* TiNi2Al3 [P4/mmm], Ti vacancy (V_Ti) diffusion, path: the easiest: ML-r²SCAN on a learned potential's paths activation energy for migration 1.45 eV
* ordered TiGe0.25Si1.75 [I212121], Si vacancy (V_Si) diffusion, path: the easiest: ML-r²SCAN on a learned potential's paths activation energy for migration 0.45 eV
* ordered Al1.75Ga0.25O3 [C2/c], O vacancy (V_O) diffusion, ion charge: -2, path: the easiest: ML-r²SCAN on a learned potential's paths activation energy for migration 1.72 eV
* ScFe2Pd [Fm-3m], Fe_i diffusion, path: the easiest: ML-r²SCAN on a learned potential's paths activation energy for migration 0.37 eV
* Nb3Zn3C [Fd-3m], Zn migration by the interstitial mechanism, path: the easiest: ML-r²SCAN on a learned potential's paths activation energy for migration 0.45 eV
* Zr3Au [Pm-3m], Zr vacancy (V_Zr) diffusion, path: the easiest: ML-r²SCAN on a learned potential's paths activation energy for migration 0.60 eV
* ordered CdTe0.75Se0.25 [P-43m], Se_i diffusion, path: the easiest: ML-r²SCAN+rVV10 on a learned potential's paths activation energy for migration 0.52 eV
* Zn4InGaO7 [P63/mmc], Zn vacancy (V_Zn) diffusion, ion charge: 2, path: the easiest: ML-r²SCAN on a learned potential's paths activation energy for migration 1.20 eV
* LuCrO4 [C2/c], Lu migration by the vacancy mechanism, charge: 3, path: the easiest: ML-r²SCAN+U on a learned potential's paths activation energy for migration 2.80 eV
* SnIn4Te7 [P-3m1], Sn vacancy (V_Sn) diffusion, ion charge: 2, path: the easiest: ML-HSE06 on a learned potential's paths activation energy for migration 1.48 eV
* bixbyite-type Bi2O3, Bi vacancy (V_Bi) diffusion, ion charge: 3, path: the easiest: ML-HSE06 on a learned potential's paths activation energy for migration 1.33 eV
* GaTaO4 [P2/c], Ga migration by the vacancy mechanism, charge: 3, path: the easiest: ML-HSE06 on a learned potential's paths activation energy for migration 2.26 eV
* Rb2CuSb [Cmcm], Cu_i diffusion, ion charge: 1, path: the easiest: ML-r²SCAN+rVV10 on a learned potential's paths activation energy for migration 0.36 eV
* ZnCa2O3 [R-3m], Ca vacancy (V_Ca) diffusion, ion charge: 2, path: the easiest: ML-r²SCAN on a learned potential's paths activation energy for migration 1.04 eV
* ordered Na2Cd0.5Zn0.5SnS4 [P-42m], Na vacancy (V_Na) diffusion, ion charge: 1, path: the easiest: ML-HSE06 on a learned potential's paths activation energy for migration 0.48 eV
* GaPO4 [P21], P vacancy (V_P) diffusion, ion charge: 2, path: the easiest: ML-HSE06 on a learned potential's paths activation energy for migration 2.05 eV
* MnTlSiSe3S [P312], Se migration by the vacancy mechanism, charge: -2, path: the easiest: ML-r²SCAN+rVV10 on a learned potential's paths activation energy for migration 0.74 eV
* Ti6PtC4 [Cmcm], C_i diffusion, path: the easiest: ML-r²SCAN on a learned potential's paths activation energy for migration 1.55 eV
* CdBe3Te4 [P-43m], Be vacancy (V_Be) diffusion, ion charge: 2, path: the easiest: ML-HSE06 on a learned potential's paths activation energy for migration 1.36 eV
* Tb5H4(SeH3)2Cl3 [P-1], Cl_i diffusion, ion charge: -1, path: the easiest: ML-r²SCAN on a learned potential's paths activation energy for migration 0.71 eV
* K2Ni(NO3)4 [Pnma], K migration by the interstitial mechanism, charge: 1, path: the easiest: ML-HSE06 on a learned potential's paths activation energy for migration 0.53 eV
* SrY2O4 [Pnma], Sr migration by the vacancy mechanism, charge: 2, path: the easiest: ML-r²SCAN on a learned potential's paths activation energy for migration 0.90 eV
* Pd5GaSe [Pmmm], Se_i diffusion, path: the easiest: ML-r²SCAN on a learned potential's paths activation energy for migration 0.95 eV
* K2Sr2MgU2O10 [I4/mmm], O_i diffusion, path: the easiest: ML-HSE06 on a learned potential's paths activation energy for migration 1.38 eV
* Mg3BeS4 [I-42m], Mg vacancy (V_Mg) diffusion, ion charge: 2, path: the easiest: ML-HSE06 on a learned potential's paths activation energy for migration 0.71 eV
* SrGd2BeO5 [R3], Sr vacancy (V_Sr) diffusion, ion charge: 2, path: the easiest: ML-r²SCAN+U on a learned potential's paths activation energy for migration 2.05 eV
* Sc2C [R-3m], Sc migration by the vacancy mechanism, path: the easiest: ML-r²SCAN+rVV10 on a learned potential's paths activation energy for migration 1.59 eV
* Hf2ON2 [P2/c], O vacancy (V_O) diffusion, ion charge: -2, path: the easiest: ML-HSE06 on a learned potential's paths activation energy for migration 1.59 eV
* Al [P63/mmc], Al vacancy (V_Al) diffusion, path: the easiest: ML-r²SCAN on a learned potential's paths activation energy for migration 0.57 eV
* BaTbNaTe3 [Cmcm], Na vacancy (V_Na) diffusion, ion charge: 1, path: the easiest: ML-r²SCAN+rVV10 on a learned potential's paths activation energy for migration 1.09 eV
* PuCrTeO6 [P-31c], Pu migration by the vacancy mechanism, charge: 3, path: the easiest: ML-HSE06 on a learned potential's paths activation energy for migration 3.36 eV
* NiNb2O6 [P42/n], Nb vacancy (V_Nb) diffusion, ion charge: 2, path: the easiest: ML-HSE06 on a learned potential's paths activation energy for migration 2.32 eV